Surrogate-model predictions

Formula & Symmetry & Case & Method & Remark & Result \\
\hline
tungstenite (WS2) & P63/mmc & V_S-Zr_W & ML-HSE06 & shallow levels aren't counted & (2-/-) double acceptor level above the valence band 0.63 eV \\
hexagonal BN & - & Ga_N-Cd_B & surrogate HSE06 & shallow levels aren't counted & (-/0) acceptor level above the valence band 3.75 eV \\
cubic diamond (C) & - & Be_i-Be_i & ML-HSE06 & - & binding energy for EF at midgap (energy cost of separating the pair) 0.52 eV \\
α-quartz SiO2 & P3221 & K on Si's site next to P on O's site & surrogate HSE06 & - & binding energy for K_Si^3- + P_O^- ⇌ (K_Si-P_O)^4- (energy cost of separating the pair) -0.79 eV \\
ordered Hf0.5Zr0.5O2 & Pc & Si_O-Re_Hf, ordered alloy structure & ML-estimated HSE06 & shallow levels aren't counted & (-/0) acceptor level above the valence band 3.48 eV \\
HfSiO4 & I41/amd & Si_Hf-Sc_Si & ML-predicted HSE06 & - & binding energy for neutral defects (energy cost of separating the pair) 1.31 eV \\
4H-SiC & P63mc & Pt on Si's site next to a vacancy of Si & ML-HSE06 & shallow levels aren't counted & (2-/-) double acceptor level above the valence band 1.84 eV \\
theta-Al2O3 & C2/m & F on O's site next to Te on O's site & ML-predicted HSE06 & - & binding energy for F_O^+ + Te_O^0 ⇌ (F_O-Te_O)^+ (energy cost of separating the pair) 0.51 eV \\